Machine-learning estimates, not calculations

{"compound": "Pnma PtSi(100) on P4/nmm LaOF(001)", "method": "surrogate r2SCAN+rVV10", "remark": "this method failed a lab check: work of separation", "work of separation per unit area [J/m^2]": 1}